Estimates, from a fitted model

For each compound: ML-estimated polycrystalline Poisson's ratio; ML-estimated thermal conductivity k [W/(m K)]; ML-estimated energy of formation [eV/atom]
NMn$_2$, 0.24 10.5 -0.38
Fe$_2$V$_3$C$_4$N (Fm$\bar{3}$m, No. 225), 0.26 16.3 -0.37
C2H2CoO10, 0.29 2.76 -0.71
Mn$_3$PbC$_2$, 0.26 8.7 0.01
Ba$_{0.92}$Ni$_4$Sb$_{7.11}$Sn$_{4.89}$, 0.27 14.9 -0.31
BaIn$_2$B$_2$O$_7$ (I4/mmm, No. 139), 0.34 4.10 -2.52
Cu2Ru2DyC, 0.32 11.7 -0.20
YZr$_4$O$_6$, 0.28 8.0 -3.23